Mg10NiPd12Au [Immm] | ML-r²SCAN | enthalpy of formation -0.62 eV per atom
Ni18H34ZnN4O14 [P-1] | ML-r²SCAN+rVV10 | hole mass 10.9 m0